{"formula": "trigonal MnSb(CaF4)2", "sg": "P-3m1", "xc": "ML-r2SCAN+U", "valence-band hole effective mass within the ab plane [m_e]": 3.5}
{"formula": "monoclinic C2SO4F4", "sg": "P21/c", "xc": "ML-r2SCAN+rVV10", "Young's modulus (Y) [GPa]": 15.7}